Calculated results with some random noise added

approximate HSE06 gives the S-Ti pair (S_{O}–Ti_{Hf}) in monoclinic hafnia (#14) a complex binding energy (energy cost of separating the pair) for (S_{O}–Ti_{Hf})^{2-} formed from S_{O}^{0} + Ti_{Hf}^{2-} of 0.68 eV.